CsRb7Th8Re8N32 [I41/acd] / ML-r2SCAN meta-GGA / effective hole mass 4.1 m_0
amorphous SiO2-Al2O3-MgO-TiO2 (24.1 mol% MgO, 14.9 mol% Al2O3 and 5.7 mol% TiO2, balance SiO2) / ML-r2SCAN meta-GGA (remark: a learned potential made the glass) / formation energy -2.98 eV per atom